Surrogate-model predictions

With estimated r2SCAN+rVV10, we obtain for P63/mmc Ti(0001) on an I4/mmm In(101) substrate a W_sep of 2.72 J/m^2.